Machine-learning estimates for possibly hypothetical materials (not first-principles results):

ML-r2SCAN+rVV10 gives the (100) surface of K2TlNpTe4 in P2/m a surface formation energy of 0.3 J/m^2.
ML-r2SCAN meta-GGA predicts that tetragonal CdFe2S4 in I-4, no. 82 has a CBM effective mass of 3 mₑ.
ML-r2SCANh gives monoclinic ScSbS3 in P2_1/m, no. 11 (remark: without LO-TO splitting) an ω_max(Γ) of 347 1/cm.
ML-r2SCAN+rVV10 gives bilayer GeO2 (remark: this method failed a lab check) an interlayer separation energy of 0.40 J/m^2.
ML-r2SCAN meta-GGA predicts that a Mo3S4 contact to 4H-SiC(000-1) has a γ_int of 1.8 J/m^2.
ML-r2SCAN meta-GGA predicts that amorphous Ge69Si31 oxide (remark: a learned potential made the glass) has a DC dielectric constant of 5.0.
ML-r2SCAN meta-GGA predicts that ZrGe2 on diamond(111) has a γ_int of 2.7 J/m^2.
ML-r2SCAN meta-GGA gives monoclinic Na3Mg2SbO6 in C2/m, no. 12 a clamped-ion permittivity ε_∞ computed with the r2SCAN functional of 3.0.
ML-HSE06 hybrid DFT predicts that monoclinic Ag2CuNiTe4 in P2/m, no. 10 has a predicted energy band gap of 0.0 eV.
ML-r2SCAN+rVV10 predicts that Ba2CaB6O12 in P-1 has a bulk modulus of 59 GPa.
ML-r2SCAN meta-GGA predicts that a dilute Hf solute in cubic Ag in Fm-3m, no. 225 has a solution energy referenced to the solute's elemental chemical potential of 0.5 eV.
ML-r2SCAN+rVV10 gives amorphous indium-antimony-selenium (23 at.% In, 29 at.% Sb and 48 at.% Se) (remark: a learned potential made the glass) a tensile modulus of 29 GPa.
ML-r2SCAN meta-GGA gives a dilute Zn solute in tetragonal Pd in I4_1/amd, no. 141 a solution energy referenced to the solute's elemental chemical potential of -1.5 eV.
ML-r2SCAN+rVV10 with HSE06 band edges gives F on S's site in CdIn4As4S in R3m (remark: further charges may be stable) a (1+/0) donor level above the valence band of 0.5 eV.
ML-r2SCAN, quasi-harmonic to first order predicts that rhombohedral BaMgO2 in R-3m, no. 166 has an α_V/3 at room temperature (r2SCAN) of 16 ppm/K.
ML-r2SCANh predicts that tetragonal CuGaS2 in I-42d, no. 122 has an ε_s of 9.
ML-r2SCAN meta-GGA predicts that Pd in the Mo matrix (T = 500 K) has a grain boundary segregation free energy of -1.2 eV.
ML-r2SCAN+U gives monoclinic Sr3CoIrO6 in C2/c, no. 15 an effective hole mass of 5 mₑ.
ML-r2SCAN+rVV10 with HSE06 band edges predicts that monolayer Bi2Te3 on Ag(110) (remark: this method failed a lab check) has a Schottky barrier Φ_n of -0.8 eV.
ML-r2SCAN meta-GGA gives orthorhombic TiV3Ge2C2 in Pmmn, no. 59 a ΔE_f of -0.6 eV atom⁻¹.
ML-r2SCAN meta-GGA predicts that the (11-1) surface of Hf8SiNi14As7Pt2 in P2/c has a work function Φ of 4.3 eV.
ML-r2SCAN, quasi-harmonic to first order gives cubic YFe12 in Fm-3m, no. 225 an α_V/3 at room temperature (r2SCAN) of 11 ppm/K.
ML-r2SCAN+rVV10 with HSE06 band edges predicts that the PtTe/single-layer BiOBr junction (remark: this method failed a lab check) has a Schottky barrier Φ_n of 0.0 eV.
ML-r2SCAN+rVV10 with HSE06 band edges predicts that the Zr(0001)/single-layer α-In2Se3 (octahedral In down) junction (remark: this method failed a lab check) has a Schottky barrier Φ_n of 0.4 eV.